Values estimated by a neural network for materials that may not exist (not simulated directly)

We ran ML-r²SCAN+U on Ce$_4$NiSbS$_2$I$_5$F$_8$ (space group P-1, no. 2) and found that its effective mass (holes) is 13.5 m0. We ran ML-r²SCAN on La$_2$Pd$_6$P (space group R-3m, no. 166) and found that its ρ(300 K) is 43.4 uOhm cm. When Cs4Rb2Li3Pa3Se12 (space group P2/m) is calculated with ML-r²SCAN+rVV10, the rigidity modulus is 14.3 GPa. When Pd$_3$Te$_4$ (space group R-3m, no. 166) is calculated with ML-r²SCAN+rVV10 (remark: without LO-TO splitting), the maximum zone-center phonon frequency (no LO-TO splitting) is 190 cm⁻¹. When the (100) face of La$_3$GeN (space group Pm-3m, no. 221) is calculated with ML-r²SCAN, the vacuum work function is 2.41 eV. We ran ML-r²SCAN+U on La$_5$Si$_4$O$_{15}$ (space group P2$_1$/c, no. 14) and found that its predicted energy gap is 0.54 eV. When Mo$_4$Si (space group Cmmm, no. 65) is calculated with ML-r²SCAN, the predicted energy gap is 0.00 eV. When amorphous Ti96Al4 oxynitride with 17% N is calculated with ML-r²SCAN (remark: a learned potential made the glass), the ε(0) is 33.0. We ran ML-r²SCAN on the (111) surface of CaCdTe2W (space group Pm-3m) and found that its specific surface energy is 0.19 J/m2. We ran ML-optB86b-vdW on the (11-21) face of Zr$_6$FeP$_2$ (space group P-62m, no. 189) and found that its vacuum work function is 3.76 eV. We ran ML-r²SCAN on Al with Mo in solid solution (400 K) and found that its ΔG$_{seg}$ (bulk → GB) is -0.36 eV. When the (40-1) face of Na$_2$NpTe$_3$ (space group C2/m, no. 12) (from the bulk band edges) is calculated with ML-HSE, the E$_{vac}$ − E$_{VBM}$ is 5.30 eV.